Surrogate-model predictions

We ran ML-estimated r²SCAN+rVV10 on Pm-3m YMg(100) on Pnma CaSnO3(100) (remark: this method failed a lab check: work of separation) and found that its interfacial work of separation is 3.84 J/m².
We ran ML-estimated r²SCAN+rVV10 on C2/m Nb2Se(100) on I4/mmm In(001) and found that its interfacial work of separation is 1.43 J/m².